Surrogate-model predictions

β-Si3N4, Si vacancy in the first coordination shell of one Fe atom in place of a host Si atom | estimated HSE06 (remark: shallow levels aren't counted) | position of the +1/0 level above the VBM: 0.37 eV
m-HfO2, C_i interstitial beside Fe on the Hf site | estimated HSE06 (remark: shallow levels aren't counted) | thermodynamic +2/-1 level above the valence band: 3.47 eV
Hf0.5Zr0.5O2 in hafnia's polar orthorhombic form, with Hf and Zr in alternate (001) planes, Ag on Zr's site next to Be on Hf's site | surrogate HSE06 (remark: shallow levels aren't counted) | transition level for 0/-1 relative to the VBM: 0.97 eV
orthorhombic Si2N2O, Mg substituting for Si directly beside the C_O substitutional defect | ML-HSE06 (remark: shallow levels aren't counted) | transition level above valence band (-3/-4): 5.12 eV
4H-SiC, Mg_Si substitutional defect paired with F on the C sublattice at nearest-neighbour distance | ML-predicted HSE06 (remark: shallow levels aren't counted) | energy of the 0/-1 transition above the valence band top: 1.88 eV
silicon, extra, interstitial Cu atom next to an extra, interstitial H atom | surrogate HSE06 (remark: shallow levels aren't counted) | +2/0 level relative to the VBM: 0.04 eV
monoclinic ZrO2 [P21/c], nearest-neighbor pair of interstitial Na and C on the O site | ML-estimated HSE06 (remark: shallow levels aren't counted) | ε(+5/+4) above the valence band maximum: 2.71 eV
α-quartz SiO2, Na at a Si site paired with a H atom at an interstitial site | ML-estimated HSE06 (remark: shallow levels aren't counted) | ε(-1/-2) referenced to the valence band edge: 3.63 eV
wurtzite AlN, manganese replacing an aluminum atom beside a gallium atom occupying an aluminum site | estimated HSE06 (remark: shallow levels aren't counted) | +2/+1 ionization level above the VBM: 0.68 eV
wurtzite GaN, nearest-neighbour configuration of the Li interstitial and a vacant Ga site | ML-HSE06 (remark: shallow levels aren't counted) | -1/-2 ionization level above the VBM: 1.47 eV
beta-Ga2O3 [C2/m], C on O's site next to interstitial vanadium (V, which isn't a vacancy) | estimated HSE06 (remark: shallow levels aren't counted) | (0/-) CTL above the VBM: 4.01 eV
cubic In2O3, silver in place of one indium atom paired with a nitrogen atom occupying an oxygen site | estimated HSE06 (remark: shallow levels aren't counted) | ε(0/-2) above the valence band maximum: 2.58 eV
fluorite CaF2, complex of substitutional Zr on the Ca site and one Cl atom in place of a host F atom at nearest-neighbour separation | ML-HSE06 (remark: shallow levels aren't counted) | ε(-1/-3) referenced to the valence band edge: 9.39 eV
bulk hexagonal BN, 1NN complex of Sr at a site normally held by B with the Mn-on-B substitution | ML-estimated HSE06 (remark: shallow levels aren't counted) | +1/0 ionization level above the VBM: 1.6 eV
anatase TiO2, nearest-neighbour configuration of an extra Ni atom between lattice sites and C occupying one Ti site | surrogate HSE06 (remark: shallow levels aren't counted) | (+1/0) level measured from the valence band maximum: 3.16 eV